Surrogate-model predictions

## cubic yttrium monoselenide (100)/trigonal neodymium oxyselenide (011̄1) junction
estimated r2SCAN+rVV10 results
remark: this method failed a lab check: work of separation
work of separation: 1.06 J/m²

## Sn(100) on Si-ended Mo3Si(110) (A15 structure)
estimated r2SCAN+rVV10 results
remark: this method has passed no lab check, and failed one on pairs that react
work of separation: 1.48 J/m²

## tetragonal Nb₃Si₂(100)/hexagonal terbium(101̄1) junction
estimated r2SCAN+rVV10 results
work of separation: 3.49 J/m²

## cubic niobium(110)/orthorhombic zinc silicon nitride (120) junction
estimated r2SCAN+rVV10 results
remark: this method failed a lab check: work of separation
work of separation: 3.08 J/m²